Surrogate-model predictions

- orthorhombic InS(100) with a rhombohedral MoB₂(10-14) overlayer: ML-predicted r2SCAN+rVV10 (remark: this method failed a lab check: work of separation) work of separation 1.16 J/m2
- bcc Nb(110) with a tetragonal CoGa₃(100) overlayer: ML-predicted r2SCAN+rVV10 work of separation 3.69 J/m2
- fcc Co(111) with an orthorhombic ZrPtGe(001) overlayer: ML-predicted r2SCAN+rVV10 work of separation 3.48 J/m2
- Im-3m Cr(110) on Pnma SrSnO3(010): ML-predicted r2SCAN+rVV10 (remark: this method failed a lab check: work of separation) work of separation 3.54 J/m2
- P4mm PbTiO3(100) on P-4m2 InGaP2(100) [zincblende (110)]: ML-predicted r2SCAN+rVV10 work of separation 0.78 J/m2
- orthorhombic PbCl₂(100) with a cubic RuAl(110) overlayer: ML-predicted r2SCAN+rVV10 (remark: this method failed a lab check: work of separation) work of separation 0.88 J/m2
- Fm-3m AcH2(111) on Fm-3m Co(110): ML-predicted r2SCAN+rVV10 work of separation 2.55 J/m2
- rhombohedral Ba₃Nb₂O₈(01-15) with a chalcopyrite CuInTe₂(103) overlayer: ML-predicted r2SCAN+rVV10 work of separation 0.73 J/m2
- orthorhombic Pt₃Ge₂(100) with an orthorhombic Cu₂GeTe₃(010) overlayer: ML-predicted r2SCAN+rVV10 work of separation 1.57 J/m2
- wurtzite CuI(11-20) with an orthorhombic Ca₂Si(001) overlayer: ML-predicted r2SCAN+rVV10 work of separation 1.12 J/m2
- I41/a SrMoO4(001) on Pbca PdS2(001): ML-predicted r2SCAN+rVV10 work of separation 0.48 J/m2
- tetragonal Ba₃In₂O₆(001) with a cubic Ge(100) overlayer: ML-predicted r2SCAN+rVV10 work of separation 1.63 J/m2